{"formula": "CsK2TlCl4", "sg": "No. 10", "xc": "ML-r2SCAN+rVV10", "calculated density [g/cc]": 3.42}
{"formula": "Ag2MgSiS4", "sg": "I-4", "xc": "ML-HSEsol", "calculated density [g/cc]": 3.87}